Formula	Symmetry	System	Theory	Result
triclinic Fe<sub>5</sub>O<sub>12</sub>SbTi<sub>2</sub>	P-1, triclinic	at a temperature of 300 K	ML-r²SCAN+U	isotopically pure lattice thermal conductivity 5.1 W/(m K)
triclinic ScSe<sub>2</sub>SiTe	P-1, triclinic	temperature: 300	ML-r²SCAN+rVV10	mean lattice thermal conductivity with one isotope of each element at 300 K by the Boltzmann equation in r2SCAN 4.9 W/(m K)
triclinic As<sub>2</sub>Cd<sub>2</sub>K<sub>4</sub>RbSb	P-1, triclinic	temperature: 300	ML-r²SCAN	mean lattice thermal conductivity with one isotope of each element at 300 K by the Boltzmann equation in r2SCAN 0.52 W/(m K)
BaLaAgS3	Cmcm	at 300 K	ML-r²SCAN	isotopically pure lattice thermal conductivity 1.51 W/(m K)